According to ML-r²SCAN+rVV10 and r²SCAN, monoclinic Sn<sub>14</sub>Bi<sub>7</sub>P<sub>49</sub>Pb<sub>2</sub>I<sub>8</sub> (space group P2<sub>1</sub>/m) has a total infrared intensity of 4181 km/mol.

At the ML-r²SCAN+rVV10 and r²SCAN level, Li2RaSe2 (space group I4/mmm) shows a total infrared intensity of 1297 km/mol.

At the ML-r²SCAN+rVV10 and r²SCAN level, monoclinic Zn<sub>3</sub>Te<sub>2</sub>S (space group Cc) shows a total infrared intensity of 1212 km/mol.

According to ML-r2SCAN, orthorhombic In<sub>4</sub>GaN<sub>5</sub> (space group Cmc2<sub>1</sub>) has a total infrared intensity of 9731 km/mol.

At the ML-r²SCAN+rVV10 and r²SCAN level, Ca10Al2Sb5P3 (space group C2) shows a total infrared intensity of 7656 km/mol.

At the ML-r2SCAN level, hexagonal FrPb(CO<sub>3</sub>)F (space group P-6m2) shows a total infrared intensity of 5221 km/mol.

According to ML-r2SCAN, monoclinic IrSi<sub>3</sub>As<sub>3</sub> (space group Cm) has a total infrared intensity of 1348 km/mol.

According to ML-r2SCAN, SrNiF4 (space group I41/a) has a total infrared intensity of 1252 km/mol.

According to ML-r2SCAN, ScCoTe (space group F-43m) has a total infrared intensity of 1360 km/mol.

According to ML-r2SCAN, Cs3ScNb2O8 (space group P-3m1) has a total infrared intensity of 11443 km/mol.

According to ML-r2SCAN, orthorhombic Th<sub>2</sub>O(VO<sub>4</sub>)<sub>2</sub> (space group Cmce) has a total infrared intensity of 16632 km/mol.

At the ML-r²SCAN and PBEsol+U level, triclinic RbNaCoMnSe<sub>3</sub> (space group P-1) shows a total infrared intensity of 810 km/mol.

According to ML-PBEsol, La3InO6 (space group R-3) has a total infrared intensity of 8635 km/mol.

At the ML-r²SCAN+rVV10 and PBEsol+U level, SbI2Cl (space group Pnma) shows a total infrared intensity of 879 km/mol.

At the ML-r²SCAN+rVV10 and r²SCAN level, orthorhombic Hg<sub>2</sub>BeS<sub>3</sub> (space group Cmc2<sub>1</sub>) shows a total infrared intensity of 2698 km/mol.

At the ML-r²SCAN+rVV10 and r²SCAN level, rhombohedral BiScSe<sub>3</sub> (space group R3m) shows a total infrared intensity of 2426 km/mol.